formula	symmetry	theory	result
CsMo3Se3	P63/m	ML-r2SCAN+rVV10	cohesive energy 4.7 eV/atom
CaSi3Ge3PdRu2	P4/mmm	ML-DFT (r2SCAN)	elastic constant (C33) 221 GPa
cubic Ag3Lu2ScSe3Te3	F-43m, no. 216	ML-r2SCAN+rVV10	universal anisotropy index 0.8
monoclinic As2Pb5Sb8Tl5	Pc, no. 7	ML-r2SCAN+rVV10	elastic constant (C33) 53 GPa